| crystal | functional | interface energy E_int [J/m^2] |
|---|---|---|
| Ti5Si3/ZnO(000-1) | ML-r²SCAN | -2.13 |
| Pt2Si on β-Ga2O3(100) | ML-r²SCAN | 0.62 |
| Zr2Ni/AlSb(110) | ML-r²SCAN | 0.09 |
| Ni2In3 on Ga2AsSb(001) | ML-r²SCAN | 0.78 |
| Sn4As3/SiGe(001) | ML-r²SCAN | 0.57 |
| CaSi on GaSb(110) | ML-r²SCAN | -0.28 |
| La4Rh3/BeTe(110) | ML-r²SCAN | -1.12 |
| Eu/diamond(111) | ML-r²SCAN | 2.70 |
| Ti5Ge3/GaP(110) | ML-r²SCAN | 0.25 |
| Er2Pt/H-terminated diamond(001) | ML-r²SCAN | 1.32 |
| RuZn3/ZnO(10-10) | ML-r²SCAN | 1.15 |
| TaB2 on GaP(110) | ML-r²SCAN | 1.09 |
| ScIn3/Ge(110) | ML-r²SCAN | 0.47 |
| AuAl2/ZnSe(001) | ML-r²SCAN | 0.76 |
| RhO2/GaSb(110) | ML-r²SCAN | -3.32 |
| Sm/ZnS(001) | ML-r²SCAN | -3.97 |
| Zr5Si3/InP(110) | ML-r²SCAN | -0.07 |
| ScPt3/β-Ga2O3(-201) | ML-r²SCAN | 0.31 |
| W on ZnO(0001) | ML-r²SCAN | -0.11 |
| Hf5Si3/Si(110), with B segregated at the interface | ML-r²SCAN | 0.85 |
| TaB on BeTe(110) | ML-r²SCAN | 2.17 |
| NbRh3/AlSb(110) | ML-r²SCAN | 0.19 |
| TiRe/AlAs(001) | ML-r²SCAN | 0.72 |
| VPt/CdS(0001) | ML-r²SCAN | 0.72 |